Estimated by a model fitted to DFT

We ran ML-predicted r2SCAN+rVV10 on Pm-3m MgAg(110)/Pm-3m CoAl(110) and found that its ideal work of separation is 2.8 J m⁻².
We ran ML-predicted r2SCAN+rVV10 on I4/mcm Ta2B(211)/I4/mmm Ba2SnO4(001) (remark: this method failed a lab check: work of separation) and found that its ideal work of separation is 1.3 J m⁻².